ML-r2SCAN gives the (001) KCu3Ge2 surface in C2/m, #12 a work function of 1.75 eV.
ML-r2SCAN+rVV10 with HSE06 band edges gives KMgF3(110) on MgNb2O6(100) a valence offset (film less substrate) of -2.58 eV.
ML-r2SCAN+rVV10 with HSE06 band edges predicts that P63/mmc Pm(0001) on P42/mnm GeO2(100) (remark: this method failed a lab check; 4f levels left out) has an electron barrier of -0.26 eV.
ML-r2SCAN gives La2NiMg2 in C2/m, #12 a bulk modulus of 37.7 GPa.
ML-r2SCAN+rVV10 predicts that Ni3Sn4(001) deposited on TiO2(100) [P42/mnm] (remark: this method failed a lab check) has a work of separation of 0.71 J/m².
ML-r2SCAN+rVV10 gives Ho2Se3 in Fddd, #70 (calculated at 300 K) an isotopically pure lattice thermal conductivity of 3.3 W/(m K).
ML-r2SCAN, quasi-harmonic to first order gives LaHfMnNbB in P-3, #147 a mean linear thermal expansion at 300 K by r2SCAN of 8.0 10⁻⁶/K.
ML-r2SCAN+U gives Cu2HfO3 in P63/mcm, #193 a mean electron effective mass of 0.69 electron masses.
ML-r2SCAN+rVV10 with HSE06 band edges predicts that Al(111)/α-cristobalite-structured SiO2(111) has an electron barrier of 4.07 eV.
ML-r2SCAN and r2SCAN+rVV10 predicts that AgGaGeSe4 in I-4, #82 has a static dielectric constant of 10.2.
ML-HSE06 predicts that CaTm2Si4Ge2S15 in Cmce, #64 has an electronic permittivity of 5.03.
ML-r2SCAN gives La5RhSi2 in Pnma a formation energy of -0.69 eV per atom.
ML-HSE06 + SOC gives In0.25Ga0.75P/Al0.3125Ga0.6875As on InAs(110) (remark: this method failed a lab check) an electron barrier from the first layer into the second of 0.04 eV.
ML-r2SCAN+rVV10 with HSE06 band edges predicts that Nb-site W in Rb2AgNbS4 in Fddd, #70 (remark: further charges may be stable) has a transition level above valence band (+1/0) of 1.84 eV.
ML-HSE06 predicts that O-site N in Ba3Nb2O2(PO4)4 in P-1, #2 (remark: further charges may be stable) has a transition level above valence band (+1/0) of 1.45 eV.
ML-HSE06 predicts that the (11-1) Zn2Co3O8 surface in C2/m, #12 (from the bulk band edges) has an ionization potential of 7.74 eV.
ML-r2SCAN with hybrid band edges, after melting in r2SCAN gives amorphous SiO2 on SiGe (remark: this method failed a lab check) an electron barrier of 3.63 eV.
ML-r2SCAN gives Ba4InBi in C2/c, #15 a plasma frequency of 1.27 eV.
ML-r2SCAN+rVV10 predicts that Be3PSb in P21/c, #14 has a mean electron effective mass of 0.36 electron masses.
ML-r2SCAN predicts that the (110) LiPO3 surface in C2/c, #15 has an ionization potential of 7.83 eV.
ML-r2SCAN+rVV10 gives Fm-3m Xe(100) on I4/mmm Gd2BiO2(001), fit 3 (remark: this method failed a lab check) a work of separation of 0.29 J/m².
ML-r2SCAN+U and HSE06 gives Sr2Cu2ZnCl12 in P-1, #2 an electronic permittivity of 4.49.
an ML model of a dielectric-dependent hybrid + SOC predicts that the interface of K0.5Na0.5NbO3 with CaZrO3, strained to LSAT (001) (remark: this method failed a lab check) has an electron barrier from the first layer into the second of 2.81 eV.
ML-r2SCAN+rVV10 gives C16H26Cl2N4O4Co in P-1, #2 a hole mass of 29.2 m_e.